compound	symmetry	case	theory	result
Zn2SiS4	Pnma	-	ML-r²SCAN	first moment of the normalized phonon density of states 253 cm⁻¹
BaRhPd2Ga4	R-3m	-	ML-r²SCAN	rms band velocity at the Fermi level 5.74 ×10⁵ m/s
Nb3Al2Pd6Rh2Au2	P-4m2	-	ML-r²SCAN	solar absorptance α_s (opaque) 41.6 %
Sr2CuF6	Cmce	at 300 K	ML-r²SCAN+U	κ_lat 2.54 W m-1 K-1